Machine-learning estimates for known or invented materials (not calculations)

crystal  symmetry  case  method  remark  result
(100) tetragonal Sr<sub>4</sub>Sn<sub>3</sub>O<sub>10</sub> surface  I4/mmm  from the bulk band edges  ML-DFT-r2SCAN  -  E<sub>vac</sub> − E<sub>VBM</sub> 5.0 eV
amorphous Si79Al14B7 oxide  -  -  ML-r2SCAN+rVV10  a learned potential made the glass  density 2.2 g/cm³